Estimates only: a machine-learned model predicted what each named method would give, and no value below is a calculation or measurement. Some random noise has been added.

For the binding energy (neutral defects, positive = bound) for a substitutional Hf impurity at the Si site adjacent to a substitutional Ta impurity at the Ge site in zincblende SiGe (ordered alloy), the surrogate HSE06 value is 2.0 eV.
System: the B2Sn2V complex in Si-I; functional: surrogate HSE06; total binding energy (energy released on assembling the neutral cluster from isolated neutral defects): 2.99 eV.
Surrogate HSE06 | a single ZnV defect in diamond cubic Si (Fd-3m) with a single Zr interstitial attached (remark: all defects neutral) | incremental interstitial binding energy | 3.4 eV
Surrogate HSE06 | Br on Si's site next to Y on Si's site in zinc-blende SiGe (F-43m, an ordered alloy) | binding energy (positive if they attract) (between neutral defects) | 1.76 eV
For the trapping energy (energy released when the neutral cluster binds one more neutral interstitial) for an extra Zn atom between lattice sites bound to the vacancy-dopant cluster Si4V in diamond-cubic Ge (No. 227), the surrogate HSE06 value is about 4.6 eV.
Surrogate HSE06 overall binding energy for the In2Be2V complex in diamond cubic Si (Fd-3m) (remark: all defects neutral): about 6.0 eV.
Result for the vacancy-dopant cluster MgAsV in diamond-cubic Ge (Fd-3m) (remark: all defects neutral), surrogate HSE06 level, overall binding energy: 3.8 eV.
